Surrogate-model predictions for known or invented materials (not first-principles results):

- NiAg₂HgPd₂W (Imm2): ML-DFT-r2SCAN universal anisotropy index A^U 1.23